Within ML-r2SCAN, BiInS2 [P-3m1] is found to have an estimated energy gap of 0.00 eV.